* amorphous Ge21Sn13Te53Se13: ML-r2SCAN+rVV10 (remark: a learned potential made the glass) formation energy E_f -0.04 eV/atom
* hexagonal Zr(10-11)/cubic MgSe(100) stack: ML-r2SCAN+rVV10 with HSE06 band edges (remark: this method failed a lab check) Schottky barrier to the conduction band -0.07 eV
* Ta9V8Zn6GeC6 (I-4m2): ML-r2SCAN heat of formation -0.46 eV/atom
* Fm-3m Pt(100) on P63/mmc Ti3Al(10-10), fit 4: ML-r2SCAN+rVV10 (remark: this method failed a lab check) interfacial work of separation 6.37 J/m²
* Sn3(PO4)2 (P2_1/c): ML-r2SCAN electronic contribution to the dielectric constant 3.36
* amorphous phosphorus titanium oxynitride (Ti/(P+Ti) = 0.17, N/(N+O) = 0.33): ML-r2SCAN with HSE06's shift (remark: a learned potential made the glass; this method failed a lab check) estimated Tauc bandgap Eg 3.51 eV
* Mn3TeO (Pm-3m): ML-HSE06 estimated VBM–CBM gap 0.59 eV
* Ag(001) deposited on C40-type TaSi2(10−11): ML-r2SCAN+rVV10 (remark: this method failed a lab check) interfacial work of separation 2.26 J/m²
* NaCaPbSbSe4 (C2/c): ML-r2SCAN electronic contribution to the dielectric constant 10.4
* Lu5Si3 on Si(111), with segregated Sb: ML-r2SCAN with HSE06 band edges (remark: this method failed a lab check) Schottky barrier to the conduction band 0.23 eV
* MgNb gate electrode on a-ZrO2: ML-r2SCAN (remark: a learned potential made the glass; this method failed a lab check) effective work function 3.54 eV
* Ag12Te (Im-3m): ML-r2SCAN+rVV10 heat of formation 0.04 eV/atom
* NaBaAlTeO6 (P42/mmc), (112) surface: ML-r2SCAN ionisation energy 5.93 eV
* BeCdGe2As3P (C2), (110) surface: ML-r2SCAN+rVV10 specific surface energy 0.90 J/m²
* Nb(110) on BaO-ended BaSnO3(001) (cubic perovskite structure): ML-r2SCAN+rVV10 (remark: this method failed a lab check) interfacial work of separation 1.08 J/m²
* BiMoO4Cl (C2/m): ML-DD-r2SCANH with spin-orbit coupling estimated VBM–CBM gap 4.73 eV